Learned estimates of DFT results

ZrNi/GaAs(001) Schottky contact | ML-r2SCAN with HSE06 band edges (remark: this method failed a lab check) | n-type SBH 0.5 eV